Estimated by a model fitted to DFT

ML-predicted r2SCAN+rVV10 run on Fd-3m SrPd2(100) on Pm-3n Nb3Sn(110) finished: ideal work of separation = 3.35 J m-2
ML-predicted r2SCAN+rVV10 run on Zr3AlN(001) (Cmcm) on a PtSi(011) (Pnma) substrate finished: ideal work of separation = 3.4 J m-2
ML-predicted r2SCAN+rVV10 run on R-3 ZnSnF6(01-12) on P-43m Cu3VSe4(110) finished: ideal work of separation = 0.45 J m-2
ML-predicted r2SCAN+rVV10 run on PrCd(100) (Pm-3m) on a LaCuO3(01-12) (R-3c) substrate finished: ideal work of separation = 5.9 J m-2
ML-predicted r2SCAN+rVV10 run on NiAl(111) (Pm-3m) on a TiAl(001) (P4/mmm) substrate finished: ideal work of separation = 4.4 J m-2
ML-predicted r2SCAN+rVV10 run on CrO2(110) (P42/mnm) on a SiC(110) (F-43m) substrate (remark: this method failed a lab check: work of separation) finished: ideal work of separation = 2.65 J m-2
ML-predicted r2SCAN+rVV10 run on CaAgAs(10-10) (P-62m) on an AgYTe2(001) (P-421m) substrate finished: ideal work of separation = 1.07 J m-2
ML-predicted r2SCAN+rVV10 run on NiAl(110) (Pm-3m) on a V2C(110) (Pbcn) substrate finished: ideal work of separation = 4.12 J m-2
ML-predicted r2SCAN+rVV10 run on Co2FeAl(100) (Fm-3m) on an InAs(100) (F-43m) substrate (remark: this method failed a lab check: work of separation) finished: ideal work of separation = 2.95 J m-2
ML-predicted r2SCAN+rVV10 run on IrO2(100) (P42/mnm) on a NbB2(0001) (P6/mmm) substrate finished: ideal work of separation = 5.4 J m-2
ML-predicted r2SCAN+rVV10 run on C2/m TaTe2(20-1) on Pm-3m YZn(110) finished: ideal work of separation = 1.42 J m-2
ML-predicted r2SCAN+rVV10 run on Tl(0001) on top of rock salt-type LiCl(001) (remark: this method failed a lab check: a work of adhesion's change between two substrates) finished: ideal work of separation = 0.31 J m-2
ML-predicted r2SCAN+rVV10 run on FeNi3(100) (Pm-3m) on a SnO2(100) (P42/mnm) substrate (remark: this method failed a lab check: work of separation) finished: ideal work of separation = 2.61 J m-2
ML-predicted r2SCAN+rVV10 run on PtSi(100) (Pnma) on a RhTe(10-11) (P63/mmc) substrate finished: ideal work of separation = 2.45 J m-2
ML-predicted r2SCAN+rVV10 run on ZnS(100) (F-43m) on a NaMgF3(010) (Pnma) substrate finished: ideal work of separation = 0.79 J m-2
ML-predicted r2SCAN+rVV10 run on Ga(010) on top of rock salt-type BaO(110) (remark: this method failed a lab check: a work of adhesion's change between two substrates) finished: ideal work of separation = 1.29 J m-2
ML-predicted r2SCAN+rVV10 run on I4/mmm WSi2(110) on Pnma Ru2Si(001) finished: ideal work of separation = 4.13 J m-2
ML-predicted r2SCAN+rVV10 run on Cu2GeTe3(121) (Imm2) on a Li2Se(110) (Fm-3m) substrate (remark: this method failed a lab check: work of separation) finished: ideal work of separation = 0.4 J m-2
ML-predicted r2SCAN+rVV10 run on Immm LiC(112) on Fm-3m Rb2O(110) finished: ideal work of separation = 0.74 J m-2
ML-predicted r2SCAN+rVV10 run on DyH2(111) (Fm-3m) on a 6H SiC(0001)A substrate (remark: this method failed a lab check: work of separation) finished: ideal work of separation = 3.09 J m-2
ML-predicted r2SCAN+rVV10 run on In(101) (I4/mmm) on a CdSnP2(101) (I-42d) substrate (remark: this method failed a lab check: work of separation) finished: ideal work of separation = 1.04 J m-2
ML-predicted r2SCAN+rVV10 run on Co(0001) (P63/mmc) on a NbAs2(10-1) (C2/m) substrate finished: ideal work of separation = 2.6 J m-2
ML-predicted r2SCAN+rVV10 run on Cu3Au(111) on top of ZrO2(001) (baddeleyite type) (remark: this method failed a lab check: a work of adhesion's change between two substrates) finished: ideal work of separation = 0.9 J m-2
ML-predicted r2SCAN+rVV10 run on GeTe(110) (Fm-3m) on a Pb2O3(10-1) (P21/c) substrate finished: ideal work of separation = 1.26 J m-2